Mg4ZnCdGa6S15 [C2/c], (22-1) surface, from the bulk band edges | ML-HSE06 | ionization potential (IP): 6.85 eV
Cu2Na2O6Te [C2/m], (110) surface plane, from the bulk band edges | ML-r²SCAN | ionization potential (IP): 5.24 eV
AuGa3O6 [Pmna], (001) surface plane, from the bulk band edges | ML-HSE06 | ionization potential (IP): 8.61 eV
double perovskite InO6SbSr2, (010) surface plane, from the bulk band edges | ML-HSE06 | ionization potential (IP): 7.55 eV
Cu5Fe2O9Pd [Pnma], (001) surface plane, from the bulk band edges | ML-r²SCAN | ionization potential (IP): 5.40 eV
B3NaO6Sr [Pna2_1], (010) surface plane, from the bulk band edges | ML-HSE06 | ionization potential (IP): 7.50 eV
ordered Sr1.5Ca1.5PbO4 [R3m], (10-14) surface plane, from the bulk band edges | ML-r²SCAN | ionization potential (IP): 3.68 eV
BKO2 [P6_3/mmc], (10-11) surface plane, from the bulk band edges | ML-r²SCAN | ionization potential (IP): 4.62 eV
Li2S4SiZn [Pmn2_1], (110) surface plane, from the bulk band edges | ML-r²SCAN | ionization potential (IP): 5.99 eV
La2Mo2O12Ra2Zn [R-3], (0001) surface plane, from the bulk band edges | ML-r²SCAN | ionization potential (IP): 4.91 eV
BaBrCl [Pnma], (010) surface plane, from the bulk band edges | ML-r²SCAN | ionization potential (IP): 6.73 eV
AgMg5O6 [C2/m], (10-1) surface plane, from the bulk band edges | ML-r²SCAN | ionization potential (IP): 4.51 eV
Ce2N2S [P-3m1], (01-13) surface plane, from the bulk band edges | ML-r²SCAN | ionization potential (IP): 4.95 eV
N5ScSi3 [Pbca], (411) surface plane, from the bulk band edges | ML-r²SCAN | ionization potential (IP): 5.95 eV
SZn [R3m], (11-20) surface plane, from the bulk band edges | ML-r2SCAN+rVV10 | ionization potential (IP): 6.35 eV
F8Fr3Pa [I4/mmm], (001) surface plane, from the bulk band edges | ML-HSE06 | ionization potential (IP): 7.73 eV
EuO4P [I4_1/amd], (110) surface plane, from the bulk band edges | ML-r²SCAN | ionization potential (IP): 7.62 eV
O4VZr [C2/m], (10-1) surface plane, from the bulk band edges | ML-HSE06 | ionization potential (IP): 6.89 eV
Al2LiN4P [I-42m], (101) surface plane, from the bulk band edges | ML-HSE06 | ionization potential (IP): 6.09 eV
PrSrSbO [P4/nmm], (100) surface, from the bulk band edges | ML-HSE06 (remark: 4f levels left out) | ionization potential (IP): 3.14 eV
MoO3 [P6_3], (10-10) surface plane, from the bulk band edges | ML-r2SCAN+U | ionization potential (IP): 8.95 eV
CaScPuO6 [P-31c], (30-31) surface, from the bulk band edges | ML-r2SCAN+U | ionization potential (IP): 7.20 eV
InRuSbO6 [P42nm], (100) surface, from the bulk band edges | ML-HSE06 | ionization potential (IP): 7.80 eV
ordered Mg0.5Cd0.5O [R-3m], (11-26) surface plane, from the bulk band edges | ML-r²SCAN | ionization potential (IP): 5.55 eV
CuMg2O8V2 [P2_1/c], (100) surface plane, from the bulk band edges | ML-HSE06 | ionization potential (IP): 9.03 eV
C16H20N2 [P21/c], (001) surface, from the bulk band edges | ML-HSE06 | ionization potential (IP): 5.46 eV
O6SeSr3 [P2_1/c], (11-3) surface plane, from the bulk band edges | ML-r2SCAN+rVV10 | ionization potential (IP): 6.04 eV
Bi2MgO6Ti [P2_1/c], (011) surface plane, from the bulk band edges | ML-r²SCAN | ionization potential (IP): 5.13 eV
CdO4Sc2 [Pnma], (001) surface plane, from the bulk band edges | ML-r²SCAN | ionization potential (IP): 6.44 eV
AgO6SnTe [C2/c], (112) surface plane, from the bulk band edges | ML-HSE06 | ionization potential (IP): 7.97 eV
Ac2H2TeS [P-3m1], (0001) surface, from the bulk band edges | ML-HSE06 | ionization potential (IP): 5.89 eV
antifluorite Mg2Si, (111) surface plane, from the bulk band edges | ML-HSE06 | ionization potential (IP): 3.30 eV